Surrogate-model predictions

With estimated r2SCAN+rVV10, we obtain for Y$_3$TaO$_7$ (110) [C222$_1$] deposited on MgSiN$_2$ (100) [Pna2$_1$] a separation work of 1.77 J/m^2.